formula; space group; method; result
SrMg5Mn2; Immm; ML-r²SCAN; minimum unscreened plasma energy over polarizations 3.34 eV
Cs2SrI4; Cmmm; ML-r2SCAN shifted to the HSE06 gap with spin–orbit coupling; ideal PCE at 0.5 μm absorber thickness (direct transitions only) 0.0 %
O₁₀Pb₂STe₂; C2/c; ML-r²SCAN; energy distance from the lowest conduction band to the next 0.11 eV
Al₅As₃Te₃; Pmm2; ML-r²SCAN; zero-point energy 38.3 meV per atom
Ba2LaSbO6; Fm-3m; ML-r²SCAN; electron Fröhlich coupling constant 2.56
CuNbNiRh; I4̄m2; ML-r²SCAN; optical absorption per unit volume of a small spherical particle in water between 400 and 700 nm 8.50 μm²/μm³
MgScMnO4; Imma; ML-r²SCAN; relative change in magnetic moment per unit volumetric strain, (dM/M)/(dV/V) 0.22
AsFeNi; I4̄m2; ML-r²SCAN; unscreened plasma energy of the conduction electrons 2.76 eV
AgAl₂LiTe₄; I4̄; ML-r2SCAN shifted to the HSE06 gap; n(589 nm) 2.78
In₃Mg₂S₈Ti; R3̄m; ML-r²SCAN; slope of E_g versus pressure -10 meV/GPa
In₂Te; Imma; ML-r²SCAN; ⟨ε_2^inter⟩ (800–2500 nm) 26.5
palladium sulfide (PdS); P4₂/mmc; ML-r2SCAN+rVV10; Fermi-level density of states 0.075 per eV per atom